orthorhombic Li7BiGa4O12 (Pmn21, orthorhombic) by ML-hybrid DFT (HSE06) -> estimated bandgap energy 3.2 eV